ML-r²SCAN gives a-Si33.7Sc2.5O49.1N14.7 (remark: a learned potential made the glass) an estimated E_g including tail states of 3.44 eV. ML-r²SCAN+D3 predicts that amorphous As43Si8Te49 (remark: a learned potential made the glass) has an estimated electronic band gap ignoring tail states of 1.10 eV. ML-HSE gives glassy SiO2–La2O3–Al2O3 (83 mol% SiO2, 11.1 mol% La2O3, 5.8 mol% Al2O3) (remark: a learned potential made the glass) an estimated E_g including tail states of 5.77 eV. ML-r²SCAN gives amorphous S50Mg33Sr17 oxide (remark: a learned potential made the glass) an estimated E_g including tail states of 4.30 eV.